A fitted model's guesses for real and hypothetical materials:

| formula | space group | functional | conduction-band effective mass [m_e] |
|---|---|---|---|
| beryllium sulphide | F-43m, No. 216 | ML-r2SCAN, without spin-orbit coupling, over all directions | 0.38 |
| BaMg3Sb2O | I4mm | ML-r2SCAN+rVV10 | 0.249 |
| NaSn2H2N3O | P-62c | ML-r2SCAN+rVV10 | 0.30 |
| Cs3Pb2PaO6 | P-3m1, No. 164 | ML-r2SCAN | 1.49 |